formula & space group & system & theory & result \\
\hline
Sb4AuSe3S2 & P63/mmc & (10-14) surface & an ML model of the study of adsorption in HSE06+D4 (starting from r2SCAN+rVV10's structures) & CO adsorption energy (HSE06+D4) -0.36 eV \\
BaPt3Al5 & Cmcm & (100) surface & an ML model of the study of adsorption in HSE06 (starting from r2SCAN's structures) & HSE06 adsorption energy of N -0.78 eV \\
tetragonal Mn4Fe8NiPt (102) & P4/mmm, tetragonal & - & ML-BEEF-vdW, on RPBE's structures & E_ads(N) from BEEF-vdW -1.22 eV \\
hexagonal Ni2NaSi2 (0001) & P63/mmc, hexagonal & - & ML-RPBE & COOH adsorption energy (RPBE) -0.78 eV \\